Calculated results with some random noise added

{"compound": "CuAu-I ordered In0.5Ga0.5As", "system": "vacancy–sulfur defect pair (V_In–S_As), ordered mixed crystal", "method": "approximate hybrid DFT (HSE06)", "remark": "v_In can rearrange into a lower defect", "Eb (positive means attraction) for (S_As-V_In) (q = -1) formed from S_As (q = +1) + V_In (q = -2) [eV]": 1.13}
{"compound": "hexagonal La2O3", "space_group": "P-3m1", "system": "yttrium–nitrogen defect pair (Y_La–N_O)", "method": "approximate hybrid DFT (HSE06)", "remark": "the host may rearrange around N_O–Y_La(+2)", "(+2/0) CTL above the VBM [eV]": 2.15}
{"compound": "beta-Si3N4", "system": "hydrogen–hydrogen defect pair (H_i–H_i)", "method": "approximate hybrid DFT (HSE06)", "Eb (positive means attraction) for (H_i-H_i) (q = -2) formed from H_i (q = -1) + H_i (q = -1) [eV]": -0.26}
{"compound": "β-Ga2O3", "space_group": "C2/m", "system": "N on O's site next to interstitial H", "method": "approximate hybrid DFT (HSE06)", "(+3/+2) CTL above the VBM [eV]": 1.29}
{"compound": "HfO2", "space_group": "Pca21", "system": "vacancy of Hf next to a vacancy of O", "method": "approximate hybrid DFT (HSE06)", "remark": "v_Hf–v_O(-4) may not be converged", "(−3/−4) CTL above the VBM [eV]": 5.3}
{"compound": "Rh", "system": "diffusion of the Cu_Rh-V_Rh complex", "method": "approximate DFT (r2SCAN)", "migration barrier in all three dimensions [eV]": 1.91}
{"compound": "wurtzite ZnO", "space_group": "P63mc", "system": "Al on Zn's site next to a vacancy of Zn", "method": "approximate hybrid DFT (HSE06)", "Eb (positive means attraction) for EF at the CBM [eV]": 0.73}
{"compound": "InGaZnO4", "space_group": "P2/m", "system": "interstitial O next to interstitial O, an ordered alloy", "method": "approximate hybrid DFT (HSE06)", "Eb (positive means attraction) for (O_i-O_i) (q = +2) formed from O_i (q = +1) + O_i (q = +1) [eV]": -0.16}
{"compound": "GaAs", "system": "zinc hopping between interstitial positions, neutral", "method": "approximate DFT (r2SCAN)", "migration barrier in all three dimensions [eV]": 1.11}
{"compound": "alpha-Al2O3", "space_group": "R-3c", "system": "F on O's site next to interstitial H", "method": "approximate hybrid DFT (HSE06)", "(+2/0) CTL above the VBM [eV]": 5.22}
{"compound": "CdTe", "system": "tellurium divacancy (V_Te–V_Te)", "method": "approximate hybrid DFT (HSE06)", "(+4/+2) CTL above the VBM [eV]": 0.37}
{"compound": "4H-SiC", "space_group": "P63mc", "system": "F on C's site", "method": "approximate hybrid DFT (HSE06)", "(+3/+1) CTL above the VBM [eV]": 0.76}